Predictions of a model fitted to DFT for materials that may not exist.

ML-r²SCAN gives trigonal KNb2O4F2(10-10) [#154] a surface energy of 0.8 J/m2.

ML-r²SCAN predicts that orthorhombic Ca3IrAg [#69] has a shear modulus of 18 GPa.

ML-r2SCAN on a learned potential's paths gives interstitial lanthanum (La_i) diffusion in cubic LaPd [#221] (path: the easiest) a migration barrier of 0.3 eV.

ML-r2SCAN+rVV10 with HSE06 band edges predicts that interstitial H in CaAs [P-62m] (in the growth that favours it most) (remark: further charges may be stable) has a formation energy with Fermi level in mid gap of 0.7 eV.

ML-r²SCAN predicts that orthorhombic CeRhMg2 [#63] has a formation energy of -0.5 eV/atom.

ML-r2SCAN+rVV10 with HSE06 band edges gives the Os(10-10)/ML SnO contact (remark: this method failed a lab check) an electron barrier of 2.0 eV.

ML-HSE gives Mg3(GaO3)F3 [P63/m] an estimated band gap of 6.0 eV.

ML-r2SCAN+rVV10 with HSE06 band edges predicts that KCl(100) deposited on ScF3(110) has a valence offset (film less substrate) of 3.0 eV.

ML-r2SCAN with HSE06 band edges gives chlorine replacing oxygen in orthorhombic Y4GeO8 [#62] (in the growth environment that most promotes this defect) (remark: further charges may be stable) a formation energy with Fermi level in mid gap of 1.8 eV.

ML-r2SCAN+rVV10 with HSE06 band edges gives a Co2FeAl(100) contact to MgAl2O4(100) (remark: this method failed a lab check) an electron barrier of 3.3 eV.

ML-r²SCAN gives a-Fe–Co–Si (59 at.% Fe, 23 at.% Co and 18 at.% Si) (remark: a learned potential made the glass) a density of 7.4 g/cm³.

ML-r2SCAN+rVV10 predicts that melt-quenched amorphous Zn0.53Ge0.32Sn0.15Ox (remark: a learned potential made the glass) has a density of 5.4 g/cm³.

ML-GGA-PBEsol gives orthorhombic Mn6Si5 [#72] a shear modulus of 130 GPa.

ML-r²SCAN predicts that monoclinic KZnSeF [#6] has an electron effective mass of 0.3 m_e.

ML-r2SCAN+rVV10 predicts that monoclinic AgSO3F [#12] has a shear modulus of 7 GPa.

ML-r2SCAN+rVV10 with HSE06 band edges predicts that KBr(100) deposited on SrSb2O6(10-11) has a valence offset (film less substrate) of 1.0 eV.

ML-r²SCAN predicts that melt-quenched amorphous Si0.37Y0.33La0.3Ox (remark: a learned potential made the glass) has an estimated gap with tail states of 4.5 eV.

ML-r2SCAN+U predicts that Ta4VBr11OF4 [P1] has an electron effective mass of 13 m_e.

ML-r²SCAN gives melt-quenched amorphous Cu–Si (49 at.% Cu and 51 at.% Si) (remark: a learned potential made the glass) a formation energy of 0.2 eV/atom.

ML-r²SCAN predicts that orthorhombic ZrZnAlGe(112) [#47] has an adsorption energy of CO by r2SCAN of -1.3 eV.

ML-r2SCAN+rVV10 gives amorphous K57Zr43 oxide (remark: a learned potential made the glass) a formation energy of -2.9 eV/atom.

ML-r²SCAN predicts that orthorhombic ErFe2In2C [#65] (remark: 4f levels left out) has an estimated band gap of 0.0 eV.

ML-r2SCAN with hybrid band edges gives the interface between a-Ga0.6Al0.4O1.5 and ML WSe2 (remark: a learned potential made the glass; this method failed a lab check) an electron barrier of -0.1 eV.

ML-r²SCAN gives amorphous Ni79B13Mg8 (remark: a learned potential made the glass; the modulus is about 15% above a fully relaxed glass's) a Young's modulus of 119 GPa.

ML-r2SCAN+rVV10 gives monoclinic Rb2PuBr2At4 [#12] an electron effective mass of 13 m_e.

ML-HSE06 + SOC predicts that an In0.0625Al0.9375As0.9375Sb0.0625/AlGaAs (25% Al) heterostructure on In0.9375Ga0.0625P(001) (remark: this method failed a lab check) has a hole barrier from the first layer into the second of -0.3 eV.

ML-GW (G₀W₀@r2SCAN) gives tetragonal LiLaW2O8 [#82] an estimated band gap of 6.5 eV.

ML-r2SCAN+rVV10 with HSE06 band edges predicts that Ba2CaWO6(112) deposited on CrN(100) has a valence offset (film less substrate) of -2.7 eV.

ML-RPBE gives orthorhombic MnFeCo4Si2(211) [#38] an adsorption energy of N by RPBE of -0.5 eV.

ML-r2SCAN+rVV10 predicts that a Mg(0001)/V3S(110) stack (remark: this method failed a lab check) has a work of separation of 1.8 J/m².

ML-r2SCAN+rVV10 predicts that melt-quenched amorphous P0.36Nb0.33Ge0.26B0.05Ox (remark: a learned potential made the glass) has a density of 3.4 g/cm³.

ML-r²SCAN gives a stack with a mixed oxide of samarium (75%) and polonium (25%) between amorphous SiO2 and amorphous HfO2 (remark: a learned potential made the glass; this method failed a lab check; the HfO2 is largely crystalline) a threshold shift of -0.73 V.